Estimates, from a fitted model

For each compound: ML-estimated formation enthalpy [eV/atom]; ML-estimated shear modulus [GPa]
Sc1 Ta1, -0.01 44.9
Eu3BeGe2, -0.66 28.8
Ga2 In1 Ti1, -0.34 64
Ce0.97Dy0.03Te1.85 (P4/nmm, No. 129), -1.5 28.0
I2 O21 S6, -1.0 11.1
Rb2AgErCl6, -2.1 10.4
BiSeCl, -0.67 12.7
NbO3, -2.6 57
Al0.98In0.02N, -1.6 128
Ga1 Gd3, -0.43 27.0
Rb2Zn3S4, -1.2 18.8
BaSe2O5, -1.7 15.1
Sr0.98Pb0.02I2, -1.9 9.0
P2 Sc1, -1.0 65
O1 Sn2, -0.8 19.7
Br1 Co1 O1, -0.9 18.9
Gd1 O2, -3.3 65
Ga2 Tb3 (P4_2/mnm, No. 136), -0.63 31.9
Co2 Sb1 V1 (Fm-3m, No. 225), -0.22 63
Co3 Si5 Y2, -0.74 85
In3Ga2O6, -1.9 51
Cr2 F15 Gd1 Li6, -3.3 33.4
Ba3 Br8 Ca2 H2, -2.2 14.9
Cu1 Ru2 (P6_3/mmc, No. 194), 0.10 109
Sr5La6Ti2Zn3O21, -3.2 63
Ge2 Ir1, -0.29 41.8
samarium oxyfluoride (P4/nmm, No. 129), -4.2 63
Ag1 Ce1 F4 (P-6, No. 174), -3.4 28.1
Y0.5Er0.5H1.92 (Fm-3m, No. 225), -0.77 56
Nb1 O10 Tb1 Ti2 Zn2, -3.0 64
Ag2 Na1 Te2, -0.40 9.2
BiSe2, -0.26 14.8